Estimates for ideal, clean interfaces

Fm-3m Cu(111) on I41/amd Mo2N(100) by ML-r2SCAN+rVV10 => work per unit area to separate the interface into two free surfaces 3.08 J/m²
K(110)–Ta-ended CuAl2-type Ta$_2$B(001) interface by ML-r2SCAN+rVV10 (remark: this method has passed no lab check, and failed one on pairs that react) => reversible work per unit area to separate the interface into two free surfaces 1.14 J/m²
tetragonal Fe$_2$B(001)/orthorhombic Ru$_2$Si(010) by ML-r2SCAN+rVV10 => work per unit area to separate the interface into two free surfaces 4.67 J/m²
A15 Nb$_3$Te(100)/orthorhombic Ru$_5$Si$_3$(010) by ML-r2SCAN+rVV10 => work per unit area to separate the interface into two free surfaces 4.56 J/m²
hexagonal ScB$_2$(11$\bar{2}$0)/hexagonal C(0001) by ML-r2SCAN+rVV10 => work per unit area to separate the interface into two free surfaces 0.73 J/m²
hexagonal TaSi$_2$(0001)/SnSe(100) (Pnma) by ML-r2SCAN+rVV10 (remark: this method failed a lab check: work of separation) => work per unit area to separate the interface into two free surfaces 1.11 J/m²
Ca(001) on NbN(001) (rock salt structure) by ML-r2SCAN+rVV10 (remark: this method has passed no lab check, and failed one on pairs that react) => reversible work per unit area to separate the interface into two free surfaces 1.35 J/m²
cubic Mo$_3$Ga(100)/orthorhombic Ag$_2$BaSnS$_4$(001) by ML-r2SCAN+rVV10 (remark: this method failed a lab check: work of separation) => work per unit area to separate the interface into two free surfaces 2.49 J/m²
cubic TmAu(100)/monoclinic Nb$_6$C$_5$(11$\bar{1}$) by ML-r2SCAN+rVV10 => work per unit area to separate the interface into two free surfaces 3.37 J/m²
Fm-3m LaMg3(110) on P63/mmc Mg(10-10) by ML-r2SCAN+rVV10 => work per unit area to separate the interface into two free surfaces 1.5 J/m²
B2 HoHg(110)/cubic antiperovskite K$_3$AuO(110) by ML-r2SCAN+rVV10 (remark: this method failed a lab check: work of separation) => work per unit area to separate the interface into two free surfaces 1.05 J/m²
orthorhombic NiGe(101)/cubic Laves phase ZrW$_2$(110) by ML-r2SCAN+rVV10 => work per unit area to separate the interface into two free surfaces 4.26 J/m²
stannite-type Cu$_2$CdSnTe$_4$(101)/trigonal ZrS$_2$(0001) by ML-r2SCAN+rVV10 => work per unit area to separate the interface into two free surfaces 0.25 J/m²
FeSi-type PdGa(100)/thortveitite-type Lu$_2$Si$_2$O$_7$(010) by ML-r2SCAN+rVV10 (remark: this method failed a lab check: work of separation) => work per unit area to separate the interface into two free surfaces 1 J/m²
P-4m2 InGaAs2(100) [zincblende (110)] on Pnma SrGd2O4(001) by ML-r2SCAN+rVV10 => work per unit area to separate the interface into two free surfaces 0.64 J/m²
tetragonal NbP(001)/vacancy-ordered double perovskite Cs$_2$ZrCl$_6$(100) by ML-r2SCAN+rVV10 (remark: this method failed a lab check: work of separation) => work per unit area to separate the interface into two free surfaces 0.44 J/m²